Rough figures, taken from calculations and perturbed at random.

The E_b (neutral pair from neutral constituents, positive = bound) obtained with approximate HSE for the vacancy-H pair (V_Si–H_i) in Si is about 3.28 eV.
With exchange and correlation described by approximate HSE, the E_b (neutral pair from neutral constituents, positive = bound) for the C-vacancy pair (CSi–VSi) in β-Si3N4 (remark: C_Si–v_Si can rearrange into a lower defect; v_Si can rearrange into a lower defect) is 1.95 eV.
For the E_b (neutral pair from neutral constituents, positive = bound) of the Hf-Hf pair (HfAl–HfAl) in AlN, approximate HSE yields 1.20 eV.
Approximate HSE E_b (neutral pair from neutral constituents, positive = bound) for the Ga-vacancy pair (GaSn–VO) in alpha-SnO: about 0.32 eV.
Using approximate HSE, we find that the E_b (neutral pair from neutral constituents, positive = bound) for the Ge-F pair (Ge_Si–F_i) in 4H-SiC is 0.3 eV.
The approximate HSE value of the E_b (neutral pair from neutral constituents, positive = bound) for B on Ga's site next to a vacancy of As in zinc-blende GaAs (F-43m) (remark: B_Ga–v_As can rearrange into a lower defect; v_As can rearrange into a lower defect) is about -0.08 eV.
Property: E_b (neutral pair from neutral constituents, positive = bound); system: the Mg-Si pair (MgIn–SiIn) in InP; approximate HSE value: about 1.59 eV.
The approximate HSE prediction for the E_b (neutral pair from neutral constituents, positive = bound) of Li on Ga's site next to Li on Ga's site in β-Ga2O3 (C2/m) is 1.67 eV.
When the Y-Y pair (YHf–YHf) in hafnon (HfSiO4) is treated with approximate HSE, the E_b (neutral pair from neutral constituents, positive = bound) is 0.2 eV.
For the Ge-H pair (Ge_Si–H_i) in beta-Si3N4, the approximate HSE E_b (neutral pair from neutral constituents, positive = bound) is about 0.51 eV.
Method: approximate HSE; property: E_b (neutral pair from neutral constituents, positive = bound); structure: the P-Si pair (PSi–SiN) in β-Si3N4 (remark: P_Si–Si_N(0) can rearrange into a lower defect; P_Si–Si_N can rearrange into a lower defect); value: 4.63 eV.
The value we adopt for the approximate HSE E_b (neutral pair from neutral constituents, positive = bound) of the B-vacancy pair (BBe–VBe) in wurtzite BeO (P6_3mc, hexagonal) is 7.1 eV.
If approximate HSE is used for the Al-Mg pair (AlTi–MgTi) in antiferrodistortive SrTiO3 (remark: sensitive to the host's soft mode; the perfect host can distort, which the reference lacks; the host may rearrange around Al_Ti–Mg_Ti(0); the host may rearrange around Mg_Ti(0)), the resulting E_b (neutral pair from neutral constituents, positive = bound) is 0.2 eV.
Our approximate HSE estimate of the E_b (neutral pair from neutral constituents, positive = bound) for the Sn-Zr pair (SnIn–ZrIn) in bixbyite In2O3 is 0.01 eV.
What does approximate HSE give for the E_b (neutral pair from neutral constituents, positive = bound) of the As-Li pair (As_N–Li_i) in GaN? 0.5 eV.
